Rough figures, taken from calculations and perturbed at random

The +1 state of B_i in 3C-SiC was studied in approximate HSE06 (remark: The lowest form's or the saddle's largest moves, in the smaller cell and then in HSE06, add up to over 0.8 Å, so HSE06's value is less sure), where its rate-limiting migration barrier (in all three dimensions) equals 1.51 eV.
Within approximate HSE06, the Ca_Y substitutional defect in the first coordination shell of Al occupying one Y site in bixbyite Y2O3 is found to have a neutral-state association energy of 0.84 eV.
Within approximate HSE06, the C_O-Ti_Al pair in alpha-Al2O3 is found to have a transition level above valence band (+1/0) of 2.81 eV.
Si in place of one Hf atom beside C in place of one O atom in polar orthorhombic HfO2 was studied in approximate HSE06, where its binding energy of the +1 complex equals 2.8 eV.
The nearest-neighbour configuration of an extra O atom between lattice sites and N substituting for Ge in α-Ge was studied in approximate HSE06, where its binding energy associated with N_Ge(0) + O_i(0) → N_Ge–O_i(0) equals 0.81 eV.
Within approximate HSE06, the nearest-neighbour pair of the N interstitial and the S-on-N substitution in wurtzite GaN (P63mc) is found to have an energy released by the reaction S_N(+1) + N_i(-1) → S_N–N_i(0) of 0.45 eV.
Within approximate HSE06, the Ga_Zr substitutional defect paired with one Si atom in place of a host Zr atom at nearest-neighbour distance in monoclinic ZrO2 (remark: the host may rearrange around Ga_Zr–Si_Zr(+2); the host may rearrange around Ga_Zr(+2)) is found to have a complex binding energy with E_F at the host's own trapped hole's level of 0.53 eV.
Within approximate HSE06, a Li atom occupying a Ga site in β-Ga2O3 is found to have a depth of the +1/0 level below the CBM of 3.74 eV.
Within approximate HSE06, the C_N-Zr_Al complex in wurtzite AlN is found to have a position of the +3/+1 level above the VBM of -0.48 eV.
Within approximate HSE06, the Ge_Si-Zn_Si pair in diamond cubic Si (Fd-3m) is found to have an energy of the +1/0 transition above the valence band top of 0.28 eV.
Within approximate HSE06, a complex of P at a Si site and a Si vacancy in alpha-quartz SiO2 (remark: P_Si–v_Si(+1) may not be converged) is found to have a +1/0 ionization level above the VBM of 2.52 eV.